Properties predicted by machine learning for real and hypothetical materials (not simulated directly)

## amorphous Ge–Te–Se (50 at.% Ge, 22 at.% Te and 28 at.% Se)
ML-DFT-r2SCAN results
remark: a learned potential made the glass
static k value: 25.7

## Co in hcp Co at 550 K
ML-DFT-r2SCAN results
grain boundary segregation free energy: -0.10 eV

## tetragonal Al2V (I41/amd, #141), (210)-oriented surface
ML-DFT-r2SCAN results
Ead of H using r²SCAN: -0.63 eV

## Li4Ni3Ti2O9 (C2/m), (101) surface
ML-DFT-r2SCAN results
ionization potential: 4.79 eV

## Cu(001) on a KTaO3(110) (cubic perovskite structure) substrate
ML-r²SCAN+rVV10 results
remark: this method failed a lab check
work of interfacial separation per unit area: 0.92 J/m²

## orthorhombic FeO4Sb (Cmcm, #63), neutral O-site vacancy, at the O-rich extreme
ML-DFT-r2SCAN results
formation energy E_f: 2.67 eV

## orthorhombic AgLa3Sn (Pnma, #62)
ML-r²SCAN+rVV10 results
Drude plasma frequency: 1.54 eV

## trigonal HfS2 (P-3m1, #164), Nb dopant on a Hf site
ML-r²SCAN+rVV10 with HSE06 band edges results
remark: further charges may be stable
charge-state transition level (1+/0) referenced to the VBM: 1.00 eV